Surrogate-model predictions

Task: estimate the surrogate HSE06 result for Cl on O's site next to Fe on Al's site in alpha-Al2O3 in R-3c (remark: shallow levels aren't counted).
Answer: (3-/2-) CTL above the VBM 8.09 eV